Estimates for ideal, clean interfaces

[estimated r²SCAN+rVV10] Pb(001) coating on Ti-terminated Ti3SiC2(0001) (remark: this method has passed no lab check, and failed one on pairs that react): interfacial cleavage energy = 2.49 J/m^2
[estimated r²SCAN+rVV10] Ti2N(110) on PdTe(0001): work of separation (WoS) = 4.17 J/m^2
[estimated r²SCAN+rVV10] W5Si3(110) on Mg2Sn(111) (remark: this method failed a lab check: work of separation): work of separation (WoS) = 1.82 J/m^2
[estimated r²SCAN+rVV10] P63/mmc Tl(0001) on P-3m1 SrZn2As2(0001) (remark: this method failed a lab check: work of separation): work of separation (WoS) = 0.76 J/m^2